Machine-learning estimates for real and hypothetical materials.

ML-HSE06 run on Cs₃Au₂O₄ (C2, no. 5) finished: predicted Eg (direct) = 1.93 eV
ML-HSE06 run on KCd₂GaO₄ (I4̄2m, no. 121) finished: predicted Eg (direct) = 2.45 eV